Machine-learning estimates, not calculations

When BaTiO3 (110) (P4mm) grown on SrZrO3 (001) (Pnma) is calculated with estimated r2SCAN+rVV10, the W_sep is 2.8 J m⁻². We ran estimated r2SCAN+rVV10 on LuMg (100) (Pm-3m) grown on BaF2 (111) (Fm-3m) (remark: this method failed a lab check: work of separation) and found that its W_sep is 1.1 J m⁻².